According to ML-r²SCAN+U and HSE06, V18CdCoF44 (space group I212121) has a static relative permittivity of 5.66. At the ML-HSEsol level, GaCuSn2SbTe3Cl (space group Cc) shows a static relative permittivity of 22.6. At the ML-r2SCAN level, Mg3B2N4 (space group P21/m) shows a static relative permittivity of 9.0. At the ML-r²SCAN+U and HSE06 level, KBa2Zr2MnO9 (space group P21/c) shows a static relative permittivity of 59.8. At the ML-r²SCAN+rVV10 level, Pb4MgSeS4 (space group I4/m) shows a static relative permittivity of 105. According to ML-r²SCAN, with HSE06's ε∞, GdTa2GaO8 (space group P-421m) has a static relative permittivity of 30.7. At the ML-r2SCAN level, La2Hf2O7 (space group P21/c) shows a static relative permittivity of 23.6. According to ML-r²SCAN+U and HSE06, SmHfO3 (space group Pnma) has a static relative permittivity of 22.4. At the ML-r²SCAN and PBEsol+U level, Hg2Cd2ZnSe5 (space group I-4m2) shows a static relative permittivity of 16.8. At the ML-r2SCAN level, Li2CeF6 (space group P-31m) shows a static relative permittivity of 10.4. According to ML-r2SCAN, RbTcO4 (space group C2/c) has a static relative permittivity of 5.17. According to ML-r²SCAN0, SmPtF7 (space group P21) has a static relative permittivity of 5.65.